The neutral Ni vacancy ($\mathrm{V_{Ni}}$) in double perovskite IrNiSr$_2$O$_6$ (P2$_1$/c) (Ni-rich conditions) was studied in ML-r2SCAN+U, where its formation energy equals 3.92 eV.